Machine-learning estimates, not calculations

Fm-3m LaMg3 (111)/P63/mmc Os (0001) stack by ML-estimated r2SCAN+rVV10 -> work of interfacial separation 3.51 J/m^2
Pmmn Ag3Sn (001)/Pmmm KAuO2 (011) stack by ML-estimated r2SCAN+rVV10 (remark: this method failed a lab check: work of separation) -> work of interfacial separation 0.7 J/m^2
Pm-3m SmRh (100)/I4/mcm Cr5B3 (112) stack by ML-estimated r2SCAN+rVV10 -> work of interfacial separation 4.69 J/m^2
Fm-3m Co2MnSi (211)/Pm-3m KMgF3 (100) stack by ML-estimated r2SCAN+rVV10 (remark: this method failed a lab check: work of separation) -> work of interfacial separation 0.59 J/m^2
Pm-3m LuPd (110)/I4/mcm Ta2Si (101) stack by ML-estimated r2SCAN+rVV10 -> work of interfacial separation 3.01 J/m^2
R-3m PtCoO2 (01-12)/I4/m Ti5Se4 (110) stack by ML-estimated r2SCAN+rVV10 -> work of interfacial separation 1.77 J/m^2
P6/mmm AlB2 (10-11)/Fm-3m KBr (110) stack by ML-estimated r2SCAN+rVV10 (remark: this method failed a lab check: work of separation) -> work of interfacial separation 0.31 J/m^2
P6/mmm FeSn (10-10)/I-42d CuGaSe2 (101) stack by ML-estimated r2SCAN+rVV10 (remark: this method failed a lab check: work of separation) -> work of interfacial separation 1.15 J/m^2
Pm-3m SrMg (110)/Fddd SrN6 (011) stack by ML-estimated r2SCAN+rVV10 (remark: this method failed a lab check: work of separation) -> work of interfacial separation 0.75 J/m^2
Pm-3m PbTiO3 (110)/I-42d MgGeP2 (110) stack by ML-estimated r2SCAN+rVV10 -> work of interfacial separation 1.49 J/m^2
P2/c ScNbO4 (110)/P42/nmc ZrO2 (001) stack by ML-estimated r2SCAN+rVV10 -> work of interfacial separation 1.82 J/m^2
P63/mcm Hf5Al3N (10-11)/R-3m RbErO2 (10-14) stack by ML-estimated r2SCAN+rVV10 (remark: this method failed a lab check: work of separation) -> work of interfacial separation 1.58 J/m^2
Fm-3m PbS (110)/R3m CsGeI3 (11-20) stack by ML-estimated r2SCAN+rVV10 -> work of interfacial separation 0.28 J/m^2
Pmmn RuB2 (100)/I41/amd Sn (110) stack by ML-estimated r2SCAN+rVV10 -> work of interfacial separation 2.07 J/m^2
Cmce Ga (111)/Pm-3m NdZn (110) stack by ML-estimated r2SCAN+rVV10 -> work of interfacial separation 2.18 J/m^2
P-3m1 Ge2As2Te5(0001) on Fddd RuAl2(101) by ML-estimated r2SCAN+rVV10 -> work of interfacial separation 1.22 J/m^2